Surrogate-model predictions

At the surrogate HSE06 level, Al on Hf's site next to interstitial N in HfO2 (Pca21) (remark: shallow levels aren't counted) shows a transition level above valence band (0/-1) of 3 eV.
According to estimated HSE06, a single Ni interstitial in the first coordination shell of the La-on-Al substitution in α-Al2O3 (R-3c) (remark: shallow levels aren't counted) has a +3/+2 transition level relative to the CBM (downward) of 7.17 eV.
According to surrogate HSE06, the B_C-K_i pair in 3C-SiC (F-43m) (remark: shallow levels aren't counted) has an energy of the +1/0 transition below the conduction band bottom of 1.94 eV.
At the ML-predicted HSE06 level, the first-neighbour pair formed by Ge substituting for Zr and the Zn-on-Zr substitution in monoclinic ZrO2 shows a binding energy (positive if they attract) (between neutral defects) of 0.66 eV.
According to ML-predicted HSE06, the Mn_i defect in the first coordination shell of the Ge_Ga substitutional defect in beta-Ga2O3 has a reaction energy gain for Ge_Ga(+1) + Mn_i(+3) → Ge_Ga–Mn_i(+4) of -1.12 eV.
At the ML-estimated HSE06 level, a nearest-neighbor pair of a Na_i interstitial and Sn at an In site in bixbyite In2O3 (Ia-3) shows a pair binding energy for a Fermi level at the conduction band's bottom of -0.34 eV.
According to surrogate HSE06, the nearest-neighbour configuration of one H atom in an interstitial position and an interstitial Cl atom in wurtzite GaN (remark: shallow levels aren't counted) has a +1/0 charge-state transition energy above the VBM of 1.83 eV.
According to estimated HSE06, the Ag_Si-F_i complex in diamond cubic Si has a binding energy for Ag_Si(0) + F_i(-1) → Ag_Si–F_i(-1) of 1.09 eV.